Machine-learning estimates, not calculations

With surrogate r2SCAN+rVV10, we obtain for Zn(0001) on VSi2(11−21) (remark: this method has passed no lab check, and failed one on pairs that react) a work of separation of 1.78 J m⁻². Calculations on NdCd(100) [Pm-3m] on top of Ti5Si3(10-10) [P6_3/mcm] with surrogate r2SCAN+rVV10 yield a work of separation of 3.02 J m⁻². With surrogate r2SCAN+rVV10, we obtain for ZrIr3(111) [Pm-3m] on top of Fe2O3(01-12) [R-3c] (remark: this method failed a lab check: work of separation) a work of separation of 2.43 J m⁻². With surrogate r2SCAN+rVV10, we obtain for K2S(110) [Fm-3m] on top of Cu2ZnSiTe4(110) [I-42m] a work of separation of 0.6 J m⁻². Calculations on RuAl(111) [Pm-3m] on top of LaZn5(0001) [P6/mmm] with surrogate r2SCAN+rVV10 yield a work of separation of 4.15 J m⁻². With surrogate r2SCAN+rVV10, we obtain for Cr3C2(001) [Pnma] on top of Au(111) [Fm-3m] a work of separation of 3.05 J m⁻². With surrogate r2SCAN+rVV10, we obtain for Co2Si(001) [Pnma] on top of Pt3Si(11-1) [C2/m] a work of separation of 3.81 J m⁻². Calculations on MoP(0001) [P-6m2] on top of Ni3Si(111) [Pm-3m] with surrogate r2SCAN+rVV10 yield a work of separation of 4.84 J m⁻². Calculations on Pa-3 PdAs2(110) on P4/mmm CoPt(100) with surrogate r2SCAN+rVV10 yield a work of separation of 2.82 J m⁻². Calculations on MoO2(010) [P2_1/c] on top of MoC(11-20) [P-6m2] with surrogate r2SCAN+rVV10 yield a work of separation of 2.65 J m⁻². Calculations on Fm-3m HfN(100) on Pnma Co2Si(100) with surrogate r2SCAN+rVV10 yield a work of separation of 4.37 J m⁻². With surrogate r2SCAN+rVV10, we obtain for Hf2N2S(01-11) [P-3m1] on top of Rb2Te(110) [Fm-3m] a work of separation of 0.38 J m⁻². Calculations on InSe(0001) [R3m] on top of Rb2O(100) [Fm-3m] with surrogate r2SCAN+rVV10 yield a work of separation of 0.31 J m⁻². With surrogate r2SCAN+rVV10, we obtain for Ba3SnO(110) [Pm-3m] on top of Nb3Au(110) [Pm-3n] a work of separation of 1.78 J m⁻². Calculations on Nb5Te4(100) [I4/m] on top of GaGeTe(0001) [R-3m] with surrogate r2SCAN+rVV10 (remark: this method failed a lab check: work of separation) yield a work of separation of 0.2 J m⁻². Calculations on MgB2(10-10) [P6/mmm] on top of ZrH2(101) [I4/mmm] with surrogate r2SCAN+rVV10 yield a work of separation of 4.26 J m⁻². With surrogate r2SCAN+rVV10, we obtain for Cd(0001) on B-ended MgB2(0001) (aluminium diboride structure) (remark: this method has passed no lab check, and failed one on pairs that react) a work of separation of 2.14 J m⁻². Calculations on BaCO3(001) [Pnma] on top of GaP(110) [F-43m] with surrogate r2SCAN+rVV10 yield a work of separation of 0.37 J m⁻². With surrogate r2SCAN+rVV10, we obtain for TaO2(110) [P4_2/mnm] on top of PbO(100) [Pbcm] (remark: this method failed a lab check: work of separation) a work of separation of 0.45 J m⁻². With surrogate r2SCAN+rVV10, we obtain for FeAl3Si2(100) [Pbcn] on top of YSi2(103) [I4_1/amd] a work of separation of 1.72 J m⁻². With surrogate r2SCAN+rVV10, we obtain for NiSi2(110) [Fm-3m] on top of ScVO4(101) [I4_1/amd] (remark: this method failed a lab check: work of separation) a work of separation of 0.64 J m⁻². Calculations on Sr2PdO3(001) [Immm] on top of DyCl3(001) [Cmcm] with surrogate r2SCAN+rVV10 yield a work of separation of 0.38 J m⁻². With surrogate r2SCAN+rVV10, we obtain for Mo2N(101) [I4_1/amd] on top of Ta2Ni(211) [I4/mcm] a work of separation of 5.76 J m⁻². Calculations on Nb4N5(001) [I4/m] on top of ZnO2H2(001) [P2_12_12_1] with surrogate r2SCAN+rVV10 (remark: this method failed a lab check: work of separation) yield a work of separation of 1.57 J m⁻².